Calculated results with some random noise added

4H-silicon carbide, substitutional P on the Si site next to interstitial N / approximate HSE06 (remark: N_i can rearrange into a lower defect) / binding energy of the complex for (P_Si-N_i)^{2+} from P_Si^{+} + N_i^{+} (isolated defects minus complex) -0.32 eV
monoclinic zirconium dioxide in P21/c, H_i diffusion, 1+ charge state / approximate r2SCAN / migration barrier in the (1 0 0) plane 0.51 eV
anatase titanium dioxide in I41/amd, C_i diffusion, 4+ charge state / approximate r2SCAN / migration barrier in all three dimensions 1.92 eV
bixbyite indium(III) oxide in Ia-3, substitutional C on the O site next to interstitial H / approximate HSE06 (remark: the host may rearrange around C_O–H_i(+5); C_O–H_i(+5) may not be converged; C_O(+6) may not be converged) / binding energy of the complex for EF at midgap (isolated defects minus complex) -1.39 eV
zinc-blende ZnSe in F-43m, diffusion of Zn-site Cu via Zn vacancies, 3- charge state / approximate r2SCAN (remark: The guest and the vacancy have formal charges of one sign, so they may repel, and be kept together only by the definition) / migration barrier in all three dimensions 1.17 eV
wurtzite GaN in P63mc, P on N's site next to interstitial Li / approximate HSE06 / binding energy of the complex for EF at the VBM (isolated defects minus complex) -0.26 eV
h-boron nitride in P63/mmc, substitutional Al on the B site next to a B-site vacancy / approximate HSE06 (remark: v_B can rearrange into a lower defect) / binding energy of the complex for (Al_B-V_B)^{-} from Al_B^{0} + V_B^{-} (isolated defects minus complex) 1.46 eV
bulk 2H-molybdenum disulphide in P63/mmc, N_i diffusion, 1- charge state / approximate r2SCAN / migration barrier in the (0 0 1) plane 2.06 eV
baddeleyite-type hafnia, substitutional Lu on the Hf site next to substitutional Sn on the Hf site / approximate HSE06 / binding energy of the complex for neutral defects (isolated defects minus complex) 0.43 eV
alpha-quartz SiO2 in P3221, Sn on Si's site next to interstitial K / approximate HSE06 (remark: the host may rearrange around Sn_Si–K_i(-1)) / transition level ε(+/-) measured from the VBM 4.48 eV
sinoite (disilicon dinitride oxide), antisite N on the O sublattice next to antisite N on the O sublattice / approximate HSE06 / binding energy of the complex for (N_O-N_O)^{+} from N_O^{0} + N_O^{+} (isolated defects minus complex) 2.19 eV
beta-gallium(III) oxide, substitutional Li on the Ga site next to an O-site vacancy / approximate HSE06 / binding energy of the complex for EF at the CBM (isolated defects minus complex) 1.29 eV
cubic gallium arsenide, substitutional C on the As site next to interstitial Li / approximate HSE06 / binding energy of the complex for neutral defects (isolated defects minus complex) 1.77 eV
wurtzite AlN in P63mc, S on N's site next to S on N's site / approximate HSE06 / binding energy of the complex for (S_N-S_N)^{-} from S_N^{0} + S_N^{0} + e⁻ (isolated defects minus complex) 0.22 eV
C in Fd-3m, B migration by the vacancy mechanism, diamond-cubic, on C's site, paired with a vacancy of C, charge -1, unpaired electrons: 2 / approximate HSE06 / migration barrier in all three dimensions 4.36 eV
periclase (magnesium oxide), substitutional N on the O site / approximate HSE06 (remark: N_O(+4) may not be converged) / transition level ε(4+/3+) measured from the VBM 0.18 eV